Crystal, Space group, Case, Theory, Remark, Result
Nb3Si2, P-3m1, "one niobium and one silicon atom with their lattice sites swapped, charge: 0", ML-r2SCAN, -, formation energy of a pair of neighbouring anti-site defects 3.84 eV
BeGeAs2, Pca2_1, H in an interstitial position, "an ML model of the study of a defect (r²SCAN, against HSE06's band edges)", further charges may be stable, "formation energy of the defect with the Fermi level at mid-gap, under growth conditions that favour it 2.09 eV"
Sn4Ag4Zr3, Pmn2_1, -, ML-HSE06, -, predicted band gap E_g 0.00 eV
Bi3Mn gate electrode on a-HfSiO4, -, -, ML-r2SCAN, a learned potential made the glass; this method failed a lab check, gate electrode EWF 4.43 eV
amorphous Zn51In32Sn10Hf7 oxide, -, -, ML-r²SCAN+rVV10, a learned potential made the glass, formation energy -1.85 eV per atom
Sc2Ni2Sn3, Cmcm, (011) surface, an ML model of the study of adsorption in HSE06 (starting from r²SCAN's structures), -, HSE06 adsorption energy of CH3 0.37 eV
Cs2As3, Pnma, -, ML-HSE06, -, enthalpy of formation -0.49 eV per atom
AgPtSbS2, P-1, -, ML-r²SCAN and r²SCAN+rVV10, -, high-frequency relative permittivity 15.2
SnScTe, P4/nmm, -, ML-r2SCAN, -, predicted band gap E_g 0.00 eV
Al0.125Ga0.875As/AlP heterostructure on a (001) GaAs substrate, -, -, ML-HSE06 + SOC, this method failed a lab check, conduction band discontinuity ΔE_c (positive if higher in AlP) -0.42 eV
Rb2MgBr4, I4/mmm, -, ML-r²SCAN+rVV10, -, effective hole mass 2.60 m₀
Cd3Pa2PuBaO11, Pna2_1, -, ML-r2SCAN, -, effective hole mass 6.1 m₀
BaOsP, P213, (110) surface, ML-r²SCAN+rVV10, -, surface energy per unit area 0.91 J m-2
Cd2HgS3, Cc, "Cd-site Li, at the chemical potential limit most favorable to the defect", ML-r²SCAN+rVV10 with HSE06 band edges, further charges may be stable, defect formation energy with E_F halfway between the VBM and CBM 0.43 eV
InSc3N4, P2_1, -, ML-r2SCAN, -, shear modulus of elasticity 97 GPa
Mn3Ca2As2O2, I4/mmm, -, ML-r2SCAN, -, predicted band gap E_g 0.22 eV
TcFr2Br6, Fm-3m, -, ML-r²SCAN+rVV10, -, effective hole mass 3.12 m₀
ZrS2(0001) [P-3m1] deposited on CuInS2(101) [I-42d], -, -, ML-r²SCAN+rVV10 with HSE06 band edges, -, valence band discontinuity ΔE_v (positive if higher in ZrS2) -0.70 eV
KCs3Te2O8(10-13), P-3m1, from the bulk band edges, ML-r2SCAN, -, ionization energy 6.10 eV
VLiFr2S4, Fddd, -, ML-r2SCAN, -, bulk modulus K 15.7 GPa
"KO(110) [Cmce]/CaCrS4(101) [I4_1/amd], fit 2", -, -, ML-r²SCAN+rVV10, this method failed a lab check, interfacial work of separation 0.74 J m-2
Mo3Si/O-terminated diamond(110) Schottky contact, -, -, ML-r²SCAN with HSE06 band edges, this method failed a lab check, electron injection barrier 3.36 eV
Zn3V on amorphous ZrO2, -, -, ML-r2SCAN, a learned potential made the glass, rigid work of separation 1.12 J m-2
B in hcp Co at 600 K, -, -, ML-r2SCAN, -, ΔG_seg (bulk → GB) -1.31 eV
"amorphous TiO2–GeO2 (60 mol% TiO2, 40 mol% GeO2)", -, -, ML-r²SCAN+rVV10, a learned potential made the glass, mass density ρ_m 3.92 g/cm³
LuZr22MoSe24S24, P1, -, ML-r2SCAN, -, enthalpy of formation -1.61 eV per atom
Li3Sc3PuS8, R-3m, -, ML-r2SCAN, -, enthalpy of formation -1.95 eV per atom
Ti3HfCa4O12, C2, -, ML-HSE06, -, enthalpy of formation -3.31 eV per atom
NiMg2LaSr, P4/mmm, -, ML-r2SCAN, -, shear modulus of elasticity 21.7 GPa
In0.25Al0.5625Ga0.1875As/Al0.4375Ga0.5625As0.5Sb0.5 heterostructure on a (001) GaSb substrate, -, -, ML-HSE06 + SOC, this method failed a lab check, conduction band discontinuity ΔE_c (positive if higher in Al0.4375Ga0.5625As0.5Sb0.5) 0.24 eV
CuRhNiTi, Pmmm, -, ML-r2SCAN, -, ω_p 2.78 eV
Rh2NiGa, Pmmn, -, ML-r2SCAN, -, enthalpy of formation -0.35 eV per atom